{"compound": "rhombohedral Y₂Fe₉Al₈", "space_group": "R-3m, no. 166", "method": "ML-DFT (r2SCAN)", "intraband plasma frequency [eV]": 2.64}